# Predictions of a model fitted to DFT for real and hypothetical materials (not simulated directly)

CaMnZnNiO₆ (R3m, rhombohedral) / ML-r2SCAN meta-GGA (remark: without LO-TO splitting) / highest Γ-point phonon frequency 709 cm-1
Cr₃Ge on a Cd₂SeTe(110) substrate / ML-r2SCAN with HSE06 band edges (remark: this method failed a lab check) / barrier height Φ_Bn -0.15 eV
KTaO₃/Pb₀.₅Ca₀.₅SnO₃ heterojunction, coherently strained to (001)-oriented LaGaO₃ / an ML model of a dielectric-dependent hybrid + spin-orbit coupling (remark: this method failed a lab check) / conduction band lineup (Ca₀.₅Pb₀.₅SnO₃ measured from KTaO₃) 0.66 eV
Cs₃Rb₂Mo₃Br₉Cl₆ (C2/c, monoclinic) / ML-r2SCAN+U+rVV10 / G 6.8 GPa